formula & space group & functional & remark & result \\
\hline
Rb₄MoS₅ & No. 4 & ML-evGW0 & - & predicted energy band gap 2.0 eV \\
Mg$_{12}$As$_7$Te$_2$ (40$\bar{1}$) & C2/m & ML-DFT (r2SCAN) & - & vacuum work function 4.5 eV \\
Ir$_2$Zr$_3$Tb & Pmc2$_1$ & ML-DFT (r2SCAN) & - & shear elastic modulus 35 GPa \\
C$_{16}$H$_{16}$Se$_4$ & P2$_1$/c & ML-r2SCAN+rVV10 & - & compression modulus 12 GPa \\
Cs2SBr4 & I4/mmm & ML-hybrid DFT (HSE06) & - & predicted energy band gap 3.0 eV \\
amorphous Ni54Al46 oxide & - & ML-r2SCAN with HSE06's shift & a learned potential made the glass; this method failed a lab check & predicted E$_{Tauc}$ 4.3 eV \\
MoO$_8$P$_2$ & P2$_1$/c & ML-DFT (r2SCAN) & - & predicted energy band gap 2.4 eV \\
Au$_5$LaSi$_3$ & Fmmm & ML-DFT (r2SCAN) & - & compression modulus 116 GPa \\
amorphous Al55Ba37Te8 oxide & - & ML-r2SCAN+rVV10 & a learned potential made the glass & dens. 4.3 g/cm³ \\
B$_5$CAs$_4$ & I$\bar{4}$m2 & ML-DFT (r2SCAN) & - & compression modulus 169 GPa \\
Fe$_5$Ge$_3$ & P6$_3$/mcm & ML-DFT (r2SCAN) & - & resistivity ρ at 300 K 71 uOhm cm \\
Be4H10C7N & C2/c & ML-r2SCAN+rVV10 & - & effective mass of holes 3.0 m₀ \\